Estimates, from a fitted model

Cu1.152Mg0.768O0.96N0.12's ML-estimated band gap is 2.8 electronvolts.

Nd2Pr2SiSe7S's ML-estimated band gap is 2.2 electronvolts.